Task: estimate the ML-DFT (r2SCAN) result for BaSi(AsO4)2(100) in C2/m (from the bulk band edges).
Answer: E_vac − E_VBM 9.37 eV

Q: What does ML-hybrid DFT (HSE06) give for Cd4GeS6(11-1) in Cc (from the bulk band edges)?
A: The E_vac − E_VBM is 6.72 eV.

Task: estimate the ML-r²SCAN+rVV10 result for the (100) surface of BaTe4As2S7 in P-1 (from the bulk band edges).
Answer: E_vac − E_VBM 5.44 eV

Q: What does ML-DFT (r2SCAN) give for ordered ZnSi0.75SnGe0.25O5(11-1) in P2/m (from the bulk band edges)?
A: The E_vac − E_VBM is 7.80 eV.

Task: estimate the ML-hybrid DFT (HSE06) result for Bi4SnSe7(20-21) in P-3m1 (from the bulk band edges).
Answer: E_vac − E_VBM 5.12 eV

Task: estimate the ML-hybrid DFT (HSE06) result for Zn2AlO2N(130) in Cmc21 (from the bulk band edges).
Answer: E_vac − E_VBM 6.73 eV

Task: estimate the ML-DFT (r2SCAN) result for Rb2Ca3S4(001) in Fddd (from the bulk band edges).
Answer: E_vac − E_VBM 3.57 eV

Task: estimate the ML-DFT (r2SCAN) result for Li2AgSbS4(110) in I-42m (from the bulk band edges).
Answer: E_vac − E_VBM 6.28 eV

Task: estimate the ML-hybrid DFT (HSE06) result for SrCaSiO4(10-1) in P21/m (from the bulk band edges).
Answer: E_vac − E_VBM 5.54 eV

Task: estimate the ML-hybrid DFT (HSE06) result for Ba2Ag2NiO2Te2(103) in I4/mmm (from the bulk band edges).
Answer: E_vac − E_VBM 4.59 eV

Q: What does ML-hybrid DFT (HSE06) give for MgNiF4(110) in Cmmm (from the bulk band edges)?
A: The E_vac − E_VBM is 9.76 eV.

Task: estimate the ML-r²SCAN+rVV10 result for CuGa5Te8(001) in P-42m (from the bulk band edges).
Answer: E_vac − E_VBM 4.87 eV

Task: estimate the ML-DFT (r2SCAN) result for NdBi2O4Br(102) in P4/mmm (from the bulk band edges) (remark: 4f levels left out).
Answer: E_vac − E_VBM 5.87 eV

Task: estimate the ML-hybrid DFT (HSE06) result for KNO3·3H2O(110) in Cmcm (from the bulk band edges).
Answer: E_vac − E_VBM 7.44 eV

Task: estimate the ML-hybrid DFT (HSE06) result for the (100) surface of RaTa8O14 in Pbam (from the bulk band edges).
Answer: E_vac − E_VBM 5.09 eV

Q: What does ML-hybrid DFT (HSE06) give for BaCoOS(170) in Cmcm (from the bulk band edges)?
A: The E_vac − E_VBM is 4.76 eV.